ML-r2SCAN+rVV10 gives NaCl-type lithium iodide a shear modulus G of 16 GPa.
ML-r2SCAN+U gives NiSb2O6 (space group P321) (remark: without LO-TO splitting) a maximum zone-center phonon frequency (no LO-TO splitting) of 774 cm^-1.
ML-r2SCAN meta-GGA predicts that CaSn(CO₃)₂ (space group Pbca, No. 61) (calculated at 300 K) has a lattice thermal conductivity κl in the absence of isotopic disorder of 1.2 W/m·K.
ML-r2SCAN+rVV10 with HSE06 band edges gives ilmenite-type ZnTiO₃(0001) with an Al(001) overlayer a Schottky barrier Φn of 0.9 eV.
ML-r2SCAN meta-GGA gives amorphous Al48Y22Ti16Si14 oxide (remark: a learned potential made the glass) a predicted bandgap energy with band tails included of 3.4 eV.
ML-r2SCAN meta-GGA gives Ba₄Ga₄Sb₃AsO₄ (space group P-1, No. 2) a high-frequency dielectric constant of 9.
ML-r2SCAN meta-GGA gives Ni₃Zn₂Al (space group P-3m1, No. 164) a plasma frequency of 6.5 eV.
ML-r2SCAN+rVV10 predicts that the (213) surface of CuZnAgSrSe₄ (space group I-4, No. 82) has a surface energy of 0.5 J/m2.
ML-r2SCAN meta-GGA predicts that the (114) surface of BeSi₂As₂ (space group I-4m2, No. 119) has a surface energy of 1.1 J/m2.
ML-r2SCAN+U gives Na3Co5O10 (space group Cm) a predicted Eg of 1.4 eV.
ML-r2SCAN+U gives Eu2Sr2Zn4O11 (space group Cmmm) a bulk elastic modulus of 137 GPa.
ML-r2SCAN+rVV10 gives the V_Cu× defect in Cu₂CrSiS₄ (space group I-42m, No. 121) (Cu-rich conditions) an E_form of 0.3 eV.
an ML model of a dielectric-dependent hybrid + spin-orbit coupling predicts that a Na₀.₅Ag₀.₅TaO₃/SrZr₀.₅Sn₀.₅O₃ heterostructure grown on K₀.₅Ag₀.₅TaO₃(001) (remark: this method failed a lab check) has a valence band discontinuity ΔEv (positive if higher in Na₀.₅Ag₀.₅TaO₃) of 1.0 eV.
an ML model of a learned potential gives amorphous Si84Ti16 oxynitride with 14% N a ρ_mass of 2.5 g/cc.
ML-r2SCAN+rVV10 gives Pt₃Te₇ (space group P-3, No. 147) a formation energy from the elements of -0.3 eV atom⁻¹.
ML-r2SCAN meta-GGA gives FrPtI3Cl (space group C2) a predicted Eg of 0.9 eV.
ML-r2SCAN with hybrid band edges predicts that Si₀.₆Hf₀.₄O₁.₄₅N₀.₃₆ deposited on 4H-SiC (remark: a learned potential made the glass; this method failed a lab check) has an electron injection barrier of 1.6 eV.
ML-r2SCAN+rVV10 gives Zn–Ga–Ge–O glass (38.9 at.% Zn, 6.6 at.% Ga, 1.9 at.% Ge and 52.6 at.% O) (remark: a learned potential made the glass) a Young's modulus (Y) of 89 GPa.
ML-r2SCAN meta-GGA predicts that the (201) surface of BaMgO₂ (space group P4/mmm, No. 123) has a surface energy of 0.5 J/m2.
ML-r2SCAN meta-GGA gives the dilute limit of Ta doping in platinum (Pt) a solution energy relative to the elemental solute of -3.8 eV.
ML-r2SCAN meta-GGA predicts that YNiZn (space group Pbam) has a predicted Eg of 0.0 eV.
ML-r2SCAN meta-GGA gives Hf2AlInAgBPd2 (space group C2) a shear modulus G of 60 GPa.
ML-r2SCAN meta-GGA gives the (011) surface of Ba₃Ga₂Cu₁₂Si₃Ru₆ (space group P2₁, No. 4) an energy of hydrogen adsorption with the regularized-restored SCAN (r²SCAN) functional of -0.8 eV.
ML-r2SCAN meta-GGA predicts that NdZn₅Bi₄ (space group P-3m1, No. 164) (remark: 4f levels left out) has a predicted Eg of 0.0 eV.